A fitted model's guesses for materials that may not exist (not simulated directly)

ML-r2SCAN+rVV10 run on Nb4SiP4 in Pbam, (010) surface finished: E_vac − E_F = 5.19 eV
ML-hybrid DFT (HSE06) run on IrYBa₂O₆ in C2/m, No. 12 finished: high-frequency dielectric constant = 5.47
ML-r2SCAN+rVV10 with HSE06 band edges run on orthorhombic scandium monosilicide (010)/tetragonal thorium oxytelluride (001) Schottky contact (remark: this method failed a lab check) finished: n-type Schottky barrier = -0.38 eV
ML-DFT (r2SCAN) run on In₇Hf in Fm-3m, No. 225 finished: bulk modulus K = 59 GPa
ML-r2SCAN+rVV10 run on ZrScLa₂Sb₄ in P2/m, No. 10 finished: estimated band gap = 0.00 eV
ML-hybrid DFT (HSE06) run on IrCa₇Fr₇Br₂₄ in C2/c, No. 15 finished: estimated band gap = 3.63 eV
ML-r2SCAN+rVV10 run on CeTl₂S₃(001) surface in C2, No. 5 finished: specific surface energy = 0.31 J/m²
ML-r2SCAN+rVV10 with HSE06 band edges run on monolayer molybdenum ditelluride on a tin(101) electrode (remark: this method failed a lab check) finished: n-type Schottky barrier = 0.57 eV
ML-DFT (r2SCAN) run on amorphous Si46Al44Y10 oxide (remark: a learned potential made the glass) finished: formation energy per atom = -3.09 eV per atom
ML-DFT (r2SCAN) run on C6H12N2O4Pd in P-1 finished: Tr(κ_L)/3 of the isotopically pure material at room temperature (BTE, r2SCAN functional) = 1.81 W/m·K
ML-HSE06 + spin-orbit coupling run on GaAs0.1875Sb0.8125/In0.625Ga0.375P on InP(001) (remark: this method failed a lab check) finished: valence band offset ΔE_v (positive if lower in In₀.₆₂₅Ga₀.₃₇₅P) = 0.97 eV
ML-r2SCAN+rVV10 run on a-Si₂₄.₃B₇.₇Bi₃.₂O₆₄.₉ (remark: a learned potential made the glass) finished: density ρ = 2.70 g cm⁻³
ML-r2SCAN+rVV10 run on TiScCs₂S₃N(101) surface in P2₁/m, No. 11 finished: VBM depth below vacuum = 4.15 eV
ML-DFT (r2SCAN) run on Hf₃Mg₂C₂O₃ in R-3m, No. 166 finished: bulk modulus K = 195 GPa
ML-DFT (r2SCAN) run on TiHg₂O₄(001) surface in P4₃22, No. 95, from the bulk band edges finished: VBM depth below vacuum = 6.22 eV
ML-hybrid DFT (HSE06) run on Ti₂NpNa₃S₆ in C2/m, No. 12 finished: estimated band gap = 0.80 eV
ML-hybrid DFT (HSE06) run on BH5ClN6 in P21/c finished: estimated band gap = 5.64 eV
ML-r2SCAN with HSE06 band edges run on Nb₃Rh/β-Ga₂O₃(-201) contact (remark: this method failed a lab check) finished: n-type Schottky barrier = -0.13 eV
ML-DFT (r2SCAN) run on fcc copper, dilute solid solution of cobalt finished: solution energy E_sol (elemental solute reference) = 0.53 eV
ML-DFT (r2SCAN) run on a-SiO₂ covered by titanium (remark: a learned potential made the glass; this method failed a lab check) finished: effective work function = 3.75 eV
ML-r2SCAN+rVV10 run on B-terminated niobium diboride (0001) covered by molybdenum(110) (remark: this method failed a lab check) finished: interface separation energy = 5.53 J/m²
ML-r2SCAN+rVV10 run on Fm-3m NaCl(100) on R-3m SnSb2Te4(0001), fit 2 (remark: this method failed a lab check) finished: work of separation per unit area = 0.19 J/m²
ML-r2SCAN with HSE06's shift run on amorphous aluminum-yttrium-sulfur (26 at.% Al, 15 at.% Y and 59 at.% S) (remark: a learned potential made the glass; this method failed a lab check) finished: estimated Tauc gap energy E_T = 3.57 eV
ML-r2SCAN+rVV10 run on ordered Ga₀.₈₇₅Al₀.₁₂₅P in F-43m, No. 216 finished: α_V/3 at room temperature = 4.8 10⁻⁶/K
ML-hybrid DFT (HSE06) run on calcium metaantimonate in Pmma, No. 51 finished: estimated band gap = 3.39 eV
ML-DFT (r2SCAN) run on LiSnPS in Pca21, (320) surface finished: VBM depth below vacuum = 5.64 eV
ML-hybrid DFT (HSE06) run on VP₃Pt₂O₁₄ in P2₁, No. 4 finished: high-frequency dielectric constant = 4.24
ML-r2SCAN+rVV10 run on a-W₁₉.₅Sr₆.₂Y₃.₈O₇₀.₅ (remark: a learned potential made the glass) finished: density ρ = 5.66 g cm⁻³
an ML model of a dielectric-dependent hybrid + spin-orbit coupling run on β-Al₀.₅In₀.₂₅Ga₁.₂₅O₃/β-Al₀.₇₅Ga₁.₂₅O₃ interface, coherently strained to (010)-oriented β-Al₀.₇₅In₀.₅Ga₀.₇₅O₃ (remark: this method failed a lab check) finished: valence band offset ΔE_v (positive if lower in β-Al₀.₇₅Ga₁.₂₅O₃) = 0.06 eV
an ML model of a dielectric-dependent hybrid + spin-orbit coupling run on β-In₀.₂₅Ga₁.₇₅O₃/β-Al₁.₅Ga₀.₅O₃ interface, coherently strained to (001)-oriented β-Ga₂O₃ (remark: this method failed a lab check) finished: conduction band offset ΔE_c (positive if lower in β-In₀.₂₅Ga₁.₇₅O₃) = 1.42 eV
ML-DFT (r2SCAN) run on MgY/AlGaN₂(000-1) contact finished: interfacial energy = -0.75 J/m²
ML-DFT (r2SCAN) run on calcium metaphosphate(10-14) surface in P6₃/mcm, No. 193 finished: specific surface energy = 0.57 J/m²